Machine-learning estimates, not calculations

R-3m NaLuS2(10-14) on Fm-3m ZrO2(110); surrogate r²SCAN+rVV10; ideal work of separation 1.04 J/m²
Co<sub>2</sub>AlSi<sub>2</sub>(0001)/WC(10-10) stack; surrogate r²SCAN+rVV10; ideal work of separation 3.36 J/m²
WC(10-11)/V<sub>2</sub>AlC(0001) stack; surrogate r²SCAN+rVV10; ideal work of separation 5.15 J/m²
Pd<sub>3</sub>Te<sub>2</sub>(021)/Ge(111) stack; surrogate r²SCAN+rVV10 (remark: this method failed a lab check: work of separation); ideal work of separation 1.94 J/m²
P-6m2 NbN(10-11) on Pm-3m CuAu3(110); surrogate r²SCAN+rVV10; ideal work of separation 3.25 J/m²
ErAs(100)/KSnAs(10-10) stack; surrogate r²SCAN+rVV10 (remark: this method failed a lab check: work of separation); ideal work of separation 0.74 J/m²
HfH<sub>2</sub>(101)/Si(111) stack; surrogate r²SCAN+rVV10 (remark: this method failed a lab check: work of separation); ideal work of separation 2.4 J/m²
interface between Cr(110) and pseudobrookite-type Ta<sub>3</sub>N<sub>5</sub>(011); surrogate r²SCAN+rVV10 (remark: this method failed its lab check); ideal work of separation 2.5 J/m²
ilmenite-type CaSnO<sub>3</sub>(01-12)/BP(110) stack; surrogate r²SCAN+rVV10; ideal work of separation 1.11 J/m²
Ac(100)/NdCd(110) stack; surrogate r²SCAN+rVV10; ideal work of separation 1.65 J/m²
BeF<sub>2</sub>(10-10)/Li<sub>2</sub>CN<sub>2</sub>(101) stack; surrogate r²SCAN+rVV10; ideal work of separation 0.63 J/m²
Cu<sub>3</sub>Al(100)/YZn(100) stack; surrogate r²SCAN+rVV10; ideal work of separation 2.75 J/m²
Fm-3m Au(100) on Fm-3m YSe(100); surrogate r²SCAN+rVV10; ideal work of separation 2.34 J/m²
Ti<sub>8</sub>C<sub>5</sub>(01-12)/CaSe(100) stack; surrogate r²SCAN+rVV10 (remark: this method failed a lab check: work of separation); ideal work of separation 0.97 J/m²
K<sub>2</sub>SiF<sub>6</sub>(110)/SrTa<sub>2</sub>O<sub>6</sub>(100) stack; surrogate r²SCAN+rVV10; ideal work of separation 0.67 J/m²
ZrIr<sub>3</sub>(111)/Rh(100) stack; surrogate r²SCAN+rVV10; ideal work of separation 5.16 J/m²